Neural-network predictions for known or invented materials

We ran ML-RPBE on the (100) surface plane of Ni1 Ru4 Zr3 (Im-3m, #229) and found that its DFT-RPBE adsorption energy E_ads of H is -0.75 eV. When O4 Sn1 Sr1 (P21/m, #11) is calculated with ML-r²SCAN+U, the estimated Eg is 2.60 eV. We ran an ML model of a dielectric-dependent hybrid + spin-orbit coupling on the SrHfO3–Ba0.5Pb0.5Zr0.75Ti0.25O3 heterointerface grown on Ba0.5Sr0.5TiO3(001) (remark: this method failed a lab check) and found that its conduction band offset ΔEc (positive if lower in SrHfO3) is -1.70 eV. We ran ML-HSE06 + spin-orbit coupling on Mg0.0625Zn0.9375O/Al0.1875Ga0.8125N on GaN(0001) (remark: this method failed a lab check) and found that its conduction band offset ΔEc (positive if lower in Mg0.0625Zn0.9375O) is 0.49 eV. When GaAs0.4375Sb0.5625/Cd0.3125Mg0.6875S0.0625Se0.9375 on In0.75Al0.25As(001) is calculated with ML-HSE06 + spin-orbit coupling (remark: this method failed a lab check), the conduction band offset ΔEc (positive if lower in GaAs0.4375Sb0.5625) is 0.22 eV. We ran ML-r²SCAN+rVV10 on glassy Si0.71B0.23Y0.06O0.67N0.79 (remark: a learned potential made the glass) and found that its formation energy is -1.84 eV per atom. When glassy HfO2-Lu2O3 (molar ratio 85.7:14.3) is calculated with ML-r²SCAN with HSE06's shift (remark: a learned potential made the glass; this method failed a lab check), the estimated Eg (Tauc) is 5.49 eV. We ran ML-HSE on Al at the Ca position in C2 Ca1 O6 Sr1 (Pmc21, #26) (remark: further charges may be stable) and found that its (0/-) charge transition level above the VBM is 5.23 eV. We ran ML-r²SCAN+rVV10 on As2 Ca3 Ga1 Sb1 (Pnma, #62) and found that its hole effective mass is 0.37 m_0. We ran ML-r²SCAN with HSE06's shift on amorphous Zn72Ni14Ge10In4 oxide (remark: a learned potential made the glass; this method failed a lab check) and found that its estimated Eg (Tauc) is 2.46 eV. We ran ML-r²SCAN on Ca1 O2 Zn1 (Pna21, #33) (T/K = 300) and found that its lattice contribution to thermal conductivity in the isotopically pure limit is 6.7 W m-1 K-1. When Ag2 Ba1 S4 Si1 (I222, #23) is calculated with ML-r²SCAN+rVV10, the isotopically pure average lattice thermal conductivity at 300 K (r2SCAN, BTE) is 1.07 W m-1 K-1. We ran ML-HSE06 + spin-orbit coupling on the Zn0.4375Cd0.5625Se–Hg0.5Mg0.5Se heterointerface grown on InP(001) (remark: this method failed a lab check) and found that its conduction band offset ΔEc (positive if lower in Zn0.4375Cd0.5625Se) is -0.35 eV. When a neutral vacancy on the S sublattice in B2 Cd1 S6 Ti1 (R-3, #148) (S-rich) is calculated with ML-HSE, the defect formation enthalpy ΔHf is 2.23 eV. When the (10-1) surface plane of Pb9 Rb4 (P21/m, #11) (from the bulk band edges) is calculated with ML-HSE, the ionisation energy is 2.87 eV. When 1L ZrSe2 in contact with TaSe2 is calculated with ML-r²SCAN+rVV10 with HSE06 band edges (remark: this method failed a lab check), the n-type Schottky barrier is 0.64 eV.